Estimates from a network trained on simulations for real and hypothetical materials (not calculations):

At the ML-r²SCAN+rVV10 level, a-(Ta₂O₅)₀.₅₅(SiO₂)₀.₃₅₇(ZrO₂)₀.₀₉₃ (remark: a learned potential made the glass) shows an E of 84 GPa.
At the ML-r²SCAN+rVV10 level, amorphous As35W50Se15 (remark: a learned potential made the glass) shows an E of 90 GPa.
According to ML-r²SCAN+rVV10, a-(TiO₂)₀.₇₅₃(Sc₂O₃)₀.₀₉(ZrO₂)₀.₁₂₄(Y₂O₃)₀.₀₃₄ (remark: a learned potential made the glass) has an E of 128 GPa.
At the ML-r²SCAN level, amorphous Cu86N14 (remark: a learned potential made the glass; the modulus is about 15% above a fully relaxed glass's) shows an E of 75 GPa.